Q: What does ML-DFT (r2SCAN) give for Sc2Se5 (space group Pbcn)?
A: The static dielectric constant is 23.

Q: What does ML-DFT (r2SCAN) give for CdSiO3 (space group R-3)?
A: The static dielectric constant is 12.

Q: What does ML-r2SCAN+U and HSE06 give for CaNi$_3$(P$_2$O$_7$)$_2$ (space group P2$_1$/c)?
A: The static dielectric constant is 7.

Task: estimate the ML-PBE0 result for calcium magnesium dioxide (space group P2/m).
Answer: static dielectric constant 12

Task: estimate the ML-r2SCAN+U, with HSE06's ε∞ result for cobalt(II) metavanadate (space group Amm2).
Answer: static dielectric constant 10

Task: estimate the ML-DFT (r2SCAN) result for Sr$_2$AgGe$_3$(PO$_4$)$_6$ (space group C2/c).
Answer: static dielectric constant 10

Q: What does ML-r2SCAN+U and HSE06 give for Ba$_3$Ni$_2$O$_5$ (space group P222$_1$)?
A: The static dielectric constant is 16.

Task: estimate the ML-PBEsol+U result for LaIrTaO$_6$ (space group P312).
Answer: static dielectric constant 26